ML estimates for materials that may not exist

AuGa/ZnTe (110) metal-semiconductor junction
functional: ML-r2SCAN
interface energy per unit area: 0.67 J/m2

Fm-3m BaS(100) on I-42m Zr3GeO8(001)
functional: ML-r²SCAN+rVV10 with HSE06 band edges
VBM of BaS relative to Zr₃GeO₈: 2.36 eV

amorphous Si₀.₃₇S₀.₆₃
functional: an ML model of a learned potential
density (d): 1.79 g/cm³

InCa₁₆Si₇O₃₂ [P1, No. 1]
functional: ML-r2SCAN
predicted band gap Eg: 0.82 eV

BeAg₂GeSe₂S₂ [C2, No. 5]
functional: ML-HSE06
predicted band gap Eg: 1.90 eV

Cs3AuO [P63/mmc]
functional: ML-r²SCAN and r²SCAN+rVV10
high-frequency dielectric constant ε∞: 4.14

CaAl₂/Ge (111) metal-semiconductor junction
functional: ML-r²SCAN with HSE06 band edges
remark: this method failed a lab check
electron barrier height: 0.48 eV

Ba2Pd4PtBi3 [P-4m2]
functional: ML-r²SCAN+rVV10
plasma energy ħω_p: 3.75 eV

Ti₉Al₂Si₃Ge₂Pd₅ [R3m, No. 160]
functional: ML-r2SCAN
ΔEf: -0.72 eV atom⁻¹

RuSn₃Pt₁₆O₄₀ [P1, No. 1]
functional: ML-r2SCAN
predicted band gap Eg: 0.61 eV

(100)-oriented GaTlSiO₄ surface [Pnma, No. 62]
functional: ML-r2SCAN
VBM depth below vacuum: 6.20 eV

amorphous Al₀.₂₈Ge₀.₇₂
functional: ML-r²SCAN with HSE06's shift
remark: a learned potential made the glass; this method failed a lab check
predicted optical band gap Eg from the Tauc plot: 1.04 eV

TiMnSr₂O₅ [Ima2, No. 46]
functional: ML-r²SCAN+U
effective mass of holes: 5.6 m_0

P21/c MoO2(10-1) on Pbcn BiVO4(010)
functional: ML-r²SCAN+rVV10 with HSE06 band edges
remark: this method failed a lab check
electron barrier height: 0.65 eV

V3Mo3B4 [Amm2]
functional: ML-r2SCAN
plasma energy ħω_p: 4.20 eV

As7ZnO2 [Fm-3m], (331) surface
functional: ML-r2SCAN
surface energy σ: 0.12 J/m2

LaSeO₄Cl [C2/m, No. 12]
functional: ML-HSE06
high-frequency dielectric constant ε∞: 2.92

FeP₂O₆ [C2/c, No. 15]
functional: ML-r²SCAN+U and HSE06
high-frequency dielectric constant ε∞: 2.64

PdCoO₂ (0001) (R3̄m)/WSe₄ (100) (P4/mcc) junction
functional: ML-r²SCAN+rVV10
remark: this method failed a lab check
ideal work of separation (W_sep): 2.55 J/m2

NaNb9C6S6 [P-31m], (0001) surface
functional: an ML model of the study of adsorption in HSE06 (starting from r²SCAN's structures)
adsorption energy E_ads of OH calculated with the HSE06 hybrid functional: 0.93 eV

AuIn₂ (111)–ML ZrNCl interface
functional: ML-r²SCAN+rVV10 with HSE06 band edges
remark: this method failed a lab check
electron barrier height: 0.16 eV

C₄H₈BNaO₄ [P1, No. 1]
functional: ML-HSE06
predicted band gap Eg: 6.50 eV

Ti₃Ga₂GeO₁₁ [P1̄, No. 2]
functional: ML-r²SCAN+U
remark: without LO-TO splitting
highest Γ-point phonon frequency: 832 cm^-1

Zn₅Au₃La [P6₃/mmc, No. 194]
functional: ML-r2SCAN
incompressibility: 100 GPa